Machine-learning estimates, not calculations

ordered Hf0.5Zr0.5O2 [Pc], zinc replacing zirconium paired with titanium replacing hafnium, long-range-ordered alloy by ML-predicted HSE06 (remark: shallow levels aren't counted) -> (0/-) CTL above the VBM 1.12 eV
α-quartz SiO2, beryllium in an interstitial position paired with magnesium replacing silicon by ML-predicted HSE06 (remark: shallow levels aren't counted) -> (0/-) CTL above the VBM 6.4 eV
zincblende GaAs [F-43m], copper replacing gallium paired with aluminum replacing gallium by ML-predicted HSE06 (remark: shallow levels aren't counted) -> (-/2-) CTL above the VBM 0.51 eV
m-HfO2, oxygen self-interstitial paired with iodine replacing oxygen by estimated HSE06 (remark: shallow levels aren't counted) -> (+/-) CTL above the VBM 2.48 eV
zincblende InP [F-43m], nickel in an interstitial position paired with carbon replacing indium by ML-predicted HSE06 (remark: shallow levels aren't counted) -> (+/-) CTL above the VBM 1.14 eV
wurtzite GaN, copper in an interstitial position paired with the gallium vacancy by estimated HSE06 (remark: shallow levels aren't counted) -> (2+/+) CTL above the VBM 0.03 eV
diamond (C), copper in an interstitial position paired with a substitutional magnesium impurity by ML-estimated HSE06 (remark: shallow levels aren't counted) -> (0/-) CTL above the VBM 2.34 eV
4H-SiC, titanium replacing carbon paired with palladium replacing silicon by surrogate HSE06 (remark: shallow levels aren't counted) -> (-/2-) CTL above the VBM 2.51 eV
h-BN [P63/mmc], Zr on B's site next to interstitial F by estimated HSE06 (remark: shallow levels aren't counted) -> (2+/0) CTL above the VBM 0.19 eV
alpha-Al2O3 [R-3c], C on O's site next to In on Al's site by ML-predicted HSE06 (remark: shallow levels aren't counted) -> (3+/2+) CTL above the VBM 2.12 eV
diamond cubic Si [Fd-3m], sodium in an interstitial position paired with a substitutional phosphorus impurity by ML-predicted HSE06 (remark: shallow levels aren't counted) -> (2+/0) CTL above the VBM 0.84 eV
bixbyite In2O3 [Ia-3], Sc on In's site next to Sr on In's site by ML-predicted HSE06 (remark: shallow levels aren't counted) -> (+/0) CTL above the VBM 0.47 eV
monoclinic ZrO2, zirconium vacancy paired with lanthanum replacing zirconium by ML-predicted HSE06 (remark: shallow levels aren't counted) -> (3-/5-) CTL above the VBM 2.4 eV
w-AlN, sodium replacing aluminum paired with manganese replacing aluminum by ML-predicted HSE06 (remark: shallow levels aren't counted) -> (2+/+) CTL above the VBM 0.23 eV
monoclinic Ga2O3, fluorine in an interstitial position paired with molybdenum replacing gallium by surrogate HSE06 (remark: shallow levels aren't counted) -> (+/0) CTL above the VBM 2.43 eV
HfSiO4 [I41/amd], Ag on Si's site next to interstitial vanadium (V, which isn't a vacancy) by ML-predicted HSE06 (remark: shallow levels aren't counted) -> (0/-) CTL above the VBM 2.93 eV
rutile SnO2 [P42/mnm], Te on O's site next to Zn on Sn's site by ML-predicted HSE06 (remark: shallow levels aren't counted) -> (4+/2+) CTL above the VBM 0.9 eV
wurtzite ZnO, vanadium in an interstitial position paired with phosphorus replacing zinc by surrogate HSE06 (remark: shallow levels aren't counted) -> (3+/2+) CTL above the VBM 1.16 eV
sinoite (Si2N2O), niobium replacing silicon paired with manganese replacing silicon by surrogate HSE06 (remark: shallow levels aren't counted) -> (+/0) CTL above the VBM 1.73 eV
CuAu-I ordered InGaAs2 [P-4m2], Cl on As's site next to N on As's site, an ordered alloy by estimated HSE06 (remark: shallow levels aren't counted) -> (+/0) CTL above the VBM 0.54 eV
rutile GeO2, cobalt in an interstitial position paired with silicon replacing germanium by estimated HSE06 (remark: shallow levels aren't counted) -> (2+/+) CTL above the VBM 2.38 eV
zincblende Si0.5Ge0.5, hydrogen in an interstitial position paired with oxygen replacing silicon, long-range-ordered alloy by ML-HSE06 (remark: shallow levels aren't counted) -> (+/0) CTL above the VBM 0.7 eV